GaLa$_2$Zn (space group #59) | ML-r²SCAN | ω$_p$ 2.67 eV
Ru (space group #194), P as a dilute alloying solute | ML-r²SCAN | solution energy E$_{sol}$ (elemental solute reference) 0.13 eV
Dy$_9$F$_{17}$O$_{11}$Pt$_3$ (space group #154) | ML-HSE (remark: 4f levels left out) | estimated bandgap energy 4.32 eV
MnFe15 (space group Pm-3m) | ML-r²SCAN | mean linear CTE at room temperature 12.2 10⁻⁶/K